ML estimates for possibly hypothetical materials

| Formula | Symmetry | Case | Method | Remark | Result |
|---|---|---|---|---|---|
| film of fcc Ag (111) on cubic Bi₄Si₃O₁₂ (110), lattice match 2 | - | - | ML-r2SCAN+rVV10 with HSE06 band edges | this method failed a lab check | Ec − EF at the interface 2.04 eV |
| Re(0001) on CeO2(110) (fluorite structure) | - | - | ML-r2SCAN+rVV10 | this method failed a lab check | interface separation energy 1.93 J/m² |
| melt-quenched amorphous (WO₃)₀.₄₄₄(BaO)₀.₂₂₂(SiO₂)₀.₂₂₂(La₂O₃)₀.₁₁₁ | - | - | ML-r2SCAN+rVV10 | a learned potential made the glass | formation energy per atom (E_form) -2.90 eV atom⁻¹ |
| Sc2GaP | Cmcm | (151) surface | ML-r2SCAN+rVV10 | - | E_vac − EF 3.84 eV |
| CuTiO₃ | C2/c, monoclinic | at 300 K | ML-r²SCAN | - | κL (isotopically pure) 5.8 W/mK |
| orthorhombic LaFeO₃ (110)/cubic Rb₂Se (111) heterostructure | - | - | ML-r2SCAN+rVV10 with HSE06 band edges | - | VBM of the film relative to the substrate -1.27 eV |
| melt-quenched amorphous Ba₀.₆₆Si₀.₃₁Ti₀.₀₃O₀.₅₈₈N₀.₅₀₁ | - | - | ML-r2SCAN+rVV10 | a learned potential made the glass | E-modulus 50.6 GPa |
| C₂I₈MnCl₂N₄Se₂ | Pmn2₁, orthorhombic | - | ML-r2SCAN+rVV10 | - | me* 2.59 m_e |